Mo<sub>2</sub>HfMnMg<sub>2</sub>Ba<sub>6</sub>O<sub>18</sub> (space group Immm) | ML-r²SCAN+U | heat of formation: -2.94 eV per atom